Estimated by a model fitted to DFT

Crystal	Functional	Remark	Work of separation [J/m²]
VNi3(001) grown on SrWO4(001)	surrogate r2SCAN+rVV10	this method failed a lab check: work of separation	1.39
ZrC(100) grown on TiO2(100) [P4_2/mnm]	surrogate r2SCAN+rVV10	this method failed a lab check: work of separation	0.81
Pb(111) grown on MgO(100)	surrogate r2SCAN+rVV10	this method failed a lab check: work of separation	0.44
Ag2SiS3(001) grown on CoF2(110)	surrogate r2SCAN+rVV10	-	0.46
V5Si3(100) grown on LaS(100)	surrogate r2SCAN+rVV10	-	2.17
SrZrN2(10-14) grown on Al2TiO5(010)	surrogate r2SCAN+rVV10	-	1.13
Pt(100) grown on YPt2(100)	surrogate r2SCAN+rVV10	-	4.27
TiAlN2(001) [rock salt (100)] grown on AgGaS2(101)	surrogate r2SCAN+rVV10	this method failed a lab check: work of separation	1.56
Li(110) on CaMoO4(112) (scheelite structure)	surrogate r2SCAN+rVV10	this method failed a lab check: a work of adhesion's change between two substrates	1.31
P63/mmc AlTi4N3(0001) on Pnma PtSi(100)	surrogate r2SCAN+rVV10	-	4.45
YNiSb(100) grown on Sr2TiO4(001)	surrogate r2SCAN+rVV10	-	1.02
F-43m LiZnP(110) on Fd-3m CoAl2O4(110)	surrogate r2SCAN+rVV10	-	1.5